Estimates, from a fitted model

For each compound: ML-estimated volume per atom V₀ [Å³]; ML-estimated Debye characteristic temperature [kelvin]
FeCd₃Te₄ 32, 165
Ba₂CBr₂N₂ (No. 14) 25, 171
MnH₂SeO₅ 11.1, 333
AuSCl 24, 130
K₅NiO₄ (No. 61) 19.1, 282
YCe₇Ni₃ 27, 153
CePt₂NiH₇ 9.2, 292
KSrY₅O₉ 14.9, 459
CuH₆C₃I₂N₄ 14.2, 211
GaTa₄Te₈ 27, 180
Fe₄Sb₇H₄O₁₈ 13.6, 285
Zn₃Se₂O₉ 13.0, 335
ScGa₂H₆Br₃ 18.7, 172
Na₂Mn(SO₄)₂ 12.4, 421
KRbO 23, 218
K₃Ta₃Ge₂O₁₃ 14.2, 412
Ca₃Si₄P₆ (No. 11) 21, 432
H₁₀WC₂N₃Br₂O 11.8, 226
Zn₂H₂₁C₂₁Br₄Cl₃O₆ (No. 146) 13.0, 216
SeInGa2 24, 203
NaFe₀.₉₉Zn₀.₀₁S₂ 22, 254
Ni₂SbAu 14.5, 201
GdCr₄In₈ 21, 248
MnZnPd (P-62m) 14.9, 286
KAlSb₃F₁₃ 15.7, 248
Ag₀.₂₈₅Cu₀.₀₁₅NbS₂ 19.0, 285
BeAlGeHS₅ 18.9, 356
K₃FeTe₃NO₉ 16.7, 261
CuIr(OH)₆ 8.5, 361
Sr₃In₂TeO₉ 13.4, 433
KLiLaNbO₅ 14.1, 402
LaFeS3 21, 295